Estimates, from a fitted model

ML-estimated second-order elastic constant C44 [GPa]
Mg3Co2Si3O12 93
Na4Zn2CuRe2O12 23.3
Sc6SeO12 94
CaB2Ru 76
HoSc2Ni2N 53
HoTa6Si6 117
Ru(WO4)2 (space group P213) 30.4
B3CCl12 3.30
Nd3Tl2Fe2Br17 8.4
Mo5GeB2 163
ScFe4Au 75
Si0.9Ge0.1C 173
cubic Bi7Mo3 (space group Im-3m, cubic) 28.4
Cs2HfBr6 (cesium hafnium bromide) 7.5
Ta0.3Zr0.7Co2 86
B2Be17 165